Estimated by a model fitted to DFT

* Fd3̄m LaRh₂(100) on a Fm3̄m ScAs(100) substrate: surrogate r2SCAN+rVV10 work of separation 2.44 J/m²